These calculated values have been blurred a little, so none is exact

Compound; Space group; Case; Method; Remark; Result
gallium(III) oxide; #12; diffusion of interstitial lanthanum, β-phase, q=+3; approximate r²SCAN; "r2SCAN's barrier changed by +0.32 eV from the smaller supercell to the larger, so it may not be converged in the cell's size; In r2SCAN a form with the displaced host atom further from the guest, or the host further rearranged, lies up to 0.8 eV below the lowest compact form; The r2SCAN search in 90 sites also met a path whose top is at only about 1.1 eV"; migration barrier (along [0 1 0]) 1.93 eV
germania; #152; diffusion of interstitial copper, α-quartz, q=+1; approximate HSE; -; migration barrier (along [0 0 1]) 0.28 eV